| compound | symmetry | case | method | remark | result |
|---|---|---|---|---|---|
| K9Ti3SbS9O3 | #1 | - | ML-r2SCAN | - | predicted electronic band gap 2.47 eV |
| InCuTe4Pt2 | #5 | - | ML-r2SCAN | - | bare plasma frequency ω_pl 1.54 eV |
| Rh(111)/1L ZrSe2 junction | - | - | ML-r2SCAN+rVV10 with HSE06 band edges | this method failed a lab check | n-SBH 0.41 eV |
| Cr6Au3Ga2 intermetallic | #2 | (001) surface plane | ML-RPBE | - | E_ads(H) from RPBE 0.15 eV |
| MgTa2S6 (magnesium tantalum sulfide) | #150 | (02-21) surface plane | ML-r2SCAN | - | specific surface energy 0.33 J m-2 |
| amorphous 34.2Ta2O5–65.8GeO2 (mol%) | - | - | ML-r2SCAN with HSE06's shift | a learned potential made the glass; this method failed a lab check | predicted Tauc optical gap 4.98 eV |
| LiY2Mg10Si (lithium yttrium magnesium silicide) | #129 | (001) surface plane | ML-r2SCAN | - | vacuum work function 3.40 eV |
| TiSn3Sb5 (titanium tin antimonide) | #47 | - | ML-r2SCAN | - | predicted electronic band gap 0.00 eV |
| double perovskite Sr2YTaO6 | - | V_Sr migration, ion charge: 2, path: the easiest | ML-r2SCAN+U on a learned potential's paths | - | migration barrier 2.73 eV |
| Ag2Au3Al5 intermetallic | #36 | - | ML-r2SCAN | - | ħω_p (r²SCAN) 4.57 eV |
| β-Ga1.25Al0.75O3/β-Al1.25In0.5Ga0.25O3 grown on β-Al0.25Ga1.75O3(010) | - | - | an ML model of a dielectric-dependent hybrid with spin–orbit coupling | this method failed a lab check | conduction band discontinuity ΔE_c (positive if higher in β-Al1.25In0.5Ga0.25O3) -0.43 eV |
| Bi2Ge2Te5 | P21/c | (010) surface | ML-r2SCAN+D4 | - | ionization potential 4.88 eV |
| Cs4V2O7 | C2/m | - | ML-r2SCAN | without LO-TO splitting | top zone-centre optical mode 924 cm^-1 |
| amorphous SiO2–HfO2 dielectric stack incorporating a layer of Al–Ta–O with cation fractions of 75% Al and 25% Ta | - | - | ML-r2SCAN | a learned potential made the glass; this method failed a lab check; the HfO2 is largely crystalline | Vth change 0.147 V |
| Ca2MnAs2 | Ibam | - | ML-r2SCAN | - | ion-clamped dielectric constant (r²SCAN) 8.7 |
| CaLa2YFeNi2 | #44 | - | ML-r2SCAN | - | bare plasma frequency ω_pl 1.97 eV |
| amorphous Sc10Te56Se34 | - | - | ML-r2SCAN+rVV10 | a learned potential made the glass | modulus of elasticity in tension 20.6 GPa |
| LaCu3Au2 intermetallic | #26 | - | ML-r2SCAN | - | electron-phonon resistivity at 300 K 34.9 μΩ cm |
| Sr2NdNbO6 (strontium neodymium niobium oxide) | #14 | (010) surface plane | ML-r2SCAN | - | specific surface energy 1.05 J m-2 |
| Ti3AlC2/InGaP2(001) interface | - | - | ML-r2SCAN | - | specific interfacial energy -1.09 J m-2 |
| AgZn2InS4 (silver zinc indium sulfide) | #121 | Zn vacancy | ML-r2SCAN with HSE06 band edges | further charges may be stable | (0/−) level relative to the valence band maximum 0.65 eV |
| Na3PaGe2S6 | #12 | - | ML-HSE06 | - | high-frequency relative permittivity 6.35 |
| amorphous 64.6Ta2O5–23PbO–12.4B2O3 (mol%) | - | - | ML-r2SCAN+rVV10 | a learned potential made the glass | density ρ 7.12 g/cm^3 |
| Ho2Th intermetallic | #166 | - | ML-r2SCAN+rVV10, quasi-harmonic to first order | - | r2SCAN-calculated average linear thermal expansivity at T = 300 K 9.2 10⁻⁶/K |
| CoIn on amorphous Al2O3 | - | - | ML-r2SCAN | a learned potential made the glass; this method failed a lab check | WF_eff 4.07 eV |
| Ni3CrV16O36 (nickel chromium vanadium oxide) | #79 | - | ML-r2SCAN+U | - | bulk elastic modulus 138 GPa |
| ErScO3 (erbium scandium oxide) | #185 | - | ML-r2SCANh | - | static dielectric constant ε_0 14.5 |
| AlAs0.5625Sb0.4375/In0.5625Ga0.4375P on GaAs0.5625P0.4375(001) | - | - | ML-HSE06 with spin–orbit coupling | this method failed a lab check | conduction band discontinuity ΔE_c (positive if higher in In0.5625Ga0.4375P) 0.29 eV |
| Au3Cu on N-terminated diamond(110) | - | - | ML-r2SCAN | - | specific interfacial energy 5.07 J m-2 |
| GaBr2F | #52 | N replacing Br, in the growth limit that most favours this defect | ML-r2SCAN+rVV10 with HSE06 band edges | further charges may be stable | formation energy with the Fermi level at midgap 2.95 eV |
| IrRu16Pt7O48 (iridium ruthenium platinum oxide) | #15 | neutral Ru vacancy, ruthenium chemical potential at its upper limit | ML-r2SCAN | - | ΔE_f 3.43 eV |
| Hf6SiN4 | #63 | - | ML-r2SCAN | - | electron-phonon resistivity at 300 K 63 μΩ cm |